Output of a DFT surrogate for materials that may not exist.

FeSc2S4 [C2/m], Sc_Fe + Fe_Sc antisite pair, charge: 0 by ML-r2SCAN meta-GGA => energy required to interchange two atoms on nearby lattice sites 0.28 eV
Zr8ON2 [C2/m], N_O + O_N antisite pair, charge: 0 by ML-r2SCAN meta-GGA => energy required to interchange two atoms on nearby lattice sites 0.00 eV
SrLaZn4Pd3 [P1], Zn_Pd + Pd_Zn antisite pair, charge: 0 by ML-r2SCAN meta-GGA => energy required to interchange two atoms on nearby lattice sites 0.30 eV
Mg3AuGa [C2/m], Ga_Au + Au_Ga antisite pair, charge: 0 by ML-r2SCAN meta-GGA => energy required to interchange two atoms on nearby lattice sites 0.14 eV
V3As2 [P4/m], As and V on each other's sites, charge: 0 by ML-r2SCAN meta-GGA => energy required to interchange two atoms on nearby lattice sites 4.57 eV
Al2AsP [P-4m2], As_Al + Al_As antisite pair, charge: 0 by ML-r2SCAN meta-GGA => energy required to interchange two atoms on nearby lattice sites 3.21 eV
SrFe3(P2O7)2 [C2/c], P and Fe on each other's sites, charge: 0 by ML-r²SCAN+U => energy required to interchange two atoms on nearby lattice sites 3.78 eV
Ca2Zn7Ga [P-4m2], Zn_Ga + Ga_Zn antisite pair, charge: 0 by ML-r2SCAN meta-GGA => energy required to interchange two atoms on nearby lattice sites -0.11 eV